Estimates for ideal, clean interfaces

crystal	method	remark	ideal work of separation (W_sep) [J/m2]
orthorhombic calcium orthostannate (101) grown on tetragonal HgCdTe2(100) [zincblende (110)]	ML-estimated r²SCAN+rVV10	-	0.63
cubic germanium telluride (110) grown on cubic rubidium iodide (110)	ML-estimated r²SCAN+rVV10	-	0.25
face-centered cubic platinum(110) grown on cubic thorium mononitride (100)	ML-estimated r²SCAN+rVV10	-	3.98
B2 HoHg(111) grown on orthorhombic barium iodide (001)	ML-estimated r²SCAN+rVV10	this method failed a lab check: work of separation	0.98
trigonal platinum diselenide (0001) grown on face-centered cubic rhodium(110)	ML-estimated r²SCAN+rVV10	-	1.94
Pm-3m MgAu(111) on I4/mmm Y2BiO2(101)	ML-estimated r²SCAN+rVV10	-	1.33
cubic LaMg(100) grown on rhombohedral MgAl2Se4(0001)	ML-estimated r²SCAN+rVV10	this method failed a lab check: work of separation	0.66
hexagonal copper scandium oxide (10-10) grown on hexagonal molybdenum disulfide (0001)	ML-estimated r²SCAN+rVV10	-	0.37
cubic AuZn(100) grown on β-Ta2N(0001)	ML-estimated r²SCAN+rVV10	-	3.77
hexagonal hafnium diboride (0001) grown on rhombohedral lanthanum aluminate (10-11)	ML-estimated r²SCAN+rVV10	this method failed a lab check: work of separation	1.95
Pm-3m SrMnO3(111) on P21 Te2O5(001)	ML-estimated r²SCAN+rVV10	-	1.66
cubic nickel monoaluminide (110) grown on trigonal hafnium ditelluride (0001)	ML-estimated r²SCAN+rVV10	-	0.48
full-Heusler Co2FeAl(100) grown on orthorhombic dicalcium germanide (001)	ML-estimated r²SCAN+rVV10	this method failed a lab check: work of separation	2.39
cubic vanadium nitride (100) grown on cubic ScPtSb(100)	ML-estimated r²SCAN+rVV10	this method failed a lab check: work of separation	1.32
rock-salt ThGe(100) grown on chalcopyrite-type CuPN2(101)	ML-estimated r²SCAN+rVV10	this method failed a lab check: work of separation	2.85
Pbcn BiVO4(010) on Cmcm Ta3N5(110)	ML-estimated r²SCAN+rVV10	-	1.03